| Compound | Symmetry | Case | Functional | Remark | Result |
|---|---|---|---|---|---|
| BaTeO2(SO4) | P1 | - | ML-r2SCAN and HSE06 | - | static dielectric constant 11.2 |
| Rh4AuIn | C2/m, monoclinic | - | ML-DFT (r2SCAN) | - | formation energy per atom -0.07 eV atom⁻¹ |
| MgTe0.4375S0.5625/In0.75Al0.25As0.5625Sb0.4375 heterostructure on a (110) GaSb substrate | - | - | ML-HSE06 with spin–orbit coupling | this method failed a lab check | valence-band edge of the first layer above that of the second layer -1.39 eV |
| Sc2RuGe | P21/m | - | ML-DFT (r2SCAN) | - | bulk modulus B 107 GPa |
| P63/mmc PtSb(10-11) on I41/amd HfSiO4(100) | - | - | ML-r2SCAN+rVV10 with HSE06 band edges | this method failed a lab check | Schottky barrier to the conduction band 3.20 eV |
| Y2ZnNiSe5 | P1, triclinic | - | ML-r2SCAN+rVV10 | - | formation energy per atom -1.41 eV atom⁻¹ |
| Ba3GaN3 | P6_3/m, hexagonal | Ga self-interstitial (Ga(i)), growth conditions most conducive to defect formation | ML-r2SCAN with HSE06 band edges | further charges may be stable | defect formation energy E^f for a mid-gap Fermi level 1.27 eV |
| I-42d MgGeP2(100)/I-42d CuBSe2(101) heterojunction | - | - | ML-r2SCAN+rVV10 with HSE06 band edges | - | valence-band edge of the film above that of the substrate -0.26 eV |
| Zn0.34Ti0.34B0.17Si0.15O1.575 glass | - | - | ML-r2SCAN+rVV10 | a learned potential made the glass | ρ 3.82 g/cm^3 |
| MnAu4Sn | R3m, rhombohedral | - | ML-DFT (r2SCAN) | - | ħω_p 4.94 eV |
| glassy Al27Ge6W6Zr61 | - | - | ML-DFT (r2SCAN) | a learned potential made the glass | formation energy E_f -0.23 eV atom⁻¹ |
| face-centered cubic Ag | - | S at infinite dilution | ML-DFT (r2SCAN) | - | solution energy referenced to the solute's elemental chemical potential 0.40 eV |
| amorphous Fe52Ti25Pb23 oxide | - | - | ML-r2SCAN+rVV10 | a learned potential made the glass | ρ 5.86 g/cm^3 |
| BiMg2InO6 | R3, rhombohedral | Bi-on-Mg antisite (BiMg) | ML-hybrid DFT (HSE06) | further charges may be stable | E(0/−1) - E_VBM 2.84 eV |
| P4/nmm BiOBr(001) on C2/c SrSiO3(100), fit 2 | - | - | ML-r2SCAN+rVV10 with HSE06 band edges | - | valence-band edge of the film above that of the substrate -1.11 eV |
| Tb2MgZrO6 | P2_1/c, monoclinic | - | ML-hybrid DFT (HSE06) | 4f levels left out | predicted electronic band gap 6.25 eV |